Properties predicted by machine learning for materials that may not exist (not simulated directly)

With ML-r2SCAN+rVV10, we obtain for a (121) slab of tetragonal AlZnAgBaTe4 (space group I-4) an ionization energy of 5.11 eV.
With ML-r2SCAN+rVV10, we obtain for a (10-1) slab of monoclinic CsKS (space group P21/m) an ionization energy of 2.91 eV.
Calculations on a (10-14) slab of rhombohedral ordered SrSe0.5Te0.5 (space group R-3m) with ML-r2SCAN+rVV10 yield an ionization energy of 4.62 eV.
With ML-r²SCAN, we obtain for a (0001) slab of trigonal PdCaSeO6 (space group P-31c) an ionization energy of 4.67 eV.
Calculations on the (011) surface of KSn2I4Br (space group Cmcm) with ML-r²SCAN yield an ionization energy of 5.87 eV.
Calculations on the (120) surface of FrRbGaAgS3 (space group Pna21) with ML-r²SCAN yield an ionization energy of 3.82 eV.
With ML-r²SCAN, we obtain for the (10-2) surface of CaLaGa3O7 (space group P21) an ionization energy of 5.86 eV.
With ML-r2SCAN+rVV10, we obtain for a (110) slab of cubic P4O6 (space group I-43m) an ionization energy of 6.70 eV.